# Values estimated by a neural network for real and hypothetical materials (not first-principles results)

Calculations on Nb₂SeCr (Immm, #71) with ML-r²SCAN yield a bulk modulus of 120 GPa.
With ML-r²SCAN, we obtain for one copper and one cadmium atom with their lattice sites swapped in CuCd₂InSe₄ (I-42m, #121) (charge: 0) a site-exchange energy for two neighboring atoms of 0.18 eV.